Q: What does ML-DFT (r2SCAN) give for ScTaN2 (I4_1/amd, no. 141)?
A: The electrical resistivity at 300 K is 25.1 uOhm cm.

Q: What does ML-DFT (PBEsol) give for La2Sc2Mn3Zn3Au2 (I4/mmm, no. 139)?
A: The electrical resistivity at 300 K is 118 uOhm cm.

Task: estimate the ML-DFT (r2SCAN) result for YNb4N6 (Cmcm, no. 63).
Answer: electrical resistivity at 300 K 130 uOhm cm

Task: estimate the ML-DFT (r2SCAN) result for Ta6Pd2W3O25 (P-62m, no. 189).
Answer: electrical resistivity at 300 K 80 uOhm cm